Approximate values: calculated results with some random noise added.

Q: What is the approximate DFT-r2SCAN interface segregation energy with respect to a bulk-like site in In₀.₅Ga₀.₅P for Ge_Al, Ge_Ga or Ge_In at the In₀.₅Al₀.₅P/In₀.₅Ga₀.₅P(001) interface (0.78×10¹⁴ cm⁻²)? A: about 0.1 eV.
[approximate DFT-HSE06] The complex binding energy for neutral defects (energy released on pairing) for the complex formed by a vacant Al site and B substituting for Al in AlN (remark: B_Al–v_Al can rearrange into a lower defect; v_Al can rearrange into a lower defect) is about 0.31 eV.
The approximate DFT-HSE06 number for the interface segregation energy with respect to a bulk-like site in In₀.₅Al₀.₅As of Bi in place of As at the interface of In0.5Al0.5As on In0.5Ga0.5As(001) (1.44×10¹⁴ per cm²) is -0.15 eV.
The highest transition state energy for dopant hopping that approximate DFT-HSE06 assigns to Va_P-mediated Se_P diffusion in InP (net charge 0) is about 1.86 eV.
The approximate DFT-r2SCAN number for the interface segregation energy with respect to a bulk-like site in InP of Se in place of As or P at the interface of In0.5Al0.5As on InP(001) (1.43×10¹⁴ per cm²) is 0.0 eV.
As for diffusion of interstitial Au in ordered zinc-blende InGaAs₂ (P4̄m2, no. 115, singly positive), the upper bound to the energy barrier for migration in three dimensions with approximate DFT-r2SCAN comes out at about 0.65 eV.
With approximate r²SCAN with HSE06 band edges, the Φ_Bp for BePd deposited on Ga₂AsP(110) (remark: this method failed its lab check) is 1.09 eV.
With the approximate DFT-r2SCAN functional, the lowest energy found at a separation of 4.47 Å relative to the nearest-neighbor pair (charge state -2) for the complex formed by Ge substituting for Zr and C substituting for O in monoclinic ZrO₂ (P2₁/c, no. 14) works out to about 1.59 eV.
The approximate DFT-HSE06 result for the complex binding energy for Sn_Si⁰ + Oᵢ⁰ -> (Sn_Si–Oᵢ)⁰ (energy released on pairing) of the complex formed by a native O interstitial and Sn substituting for Si in α-quartz SiO₂ is 0.17 eV.
Applied to the TaN(112̄0) (P6̄m2)/TlAlF₄(001) (P4/mmm) interface (remark: this method failed a lab check: a barrier's change between two metals on one substrate), approximate r²SCAN+rVV10 with HSE06 band edges gives the Φ_Bn as 1.4 eV.
Based on approximate r²SCAN+rVV10, the separation work for the XeF₂(110) (I4/mmm)/Ba₃As₂O₈(011̄5) (R3̄m) interface is estimated at 0.42 J/m^2.
Using approximate PBE0, we find that the transition level ε(-1/-2) measured from the VBM for the complex formed by Si substituting for Al and Hf substituting for Al in theta-Al₂O₃ is 6.98 eV.
System: a-Ti₀.₅₀(Si,Ge)0.50/Si₀.₅Ge₀.₅ interface model 2 with P_Ge in plane 2 (site 1, first shell of 2 Ge and 2 Si); functional: approximate r²SCAN (VASP, relaxed); electron Schottky barrier shift Δφ_Bn: -0.1 eV.
Using approximate DFT-r2SCAN, we find that the barrier to long-range migration in three dimensions for Sc migration by the vacancy mechanism in CdTe (F-43m, zinc-blende, on Cd's site, paired with a vacancy of Cd, charge -1) is about 1.02 eV.
Note that the approximate r²SCAN+rVV10 with HSE06 band edges band offset VBM(bottom layer) − VBM(top layer) for a PbO/ZnPS₃ heterobilayer (remark: this method failed a lab check: barrier for holes) is about -1.20 eV.
Property: upper bound to the energy barrier for migration in three dimensions; system: Nb migration by the vacancy mechanism in NiSi (Pnma, orthorhombic, on Ni's site, paired with a vacancy of Ni); approximate DFT-r2SCAN value: 3.01 eV.
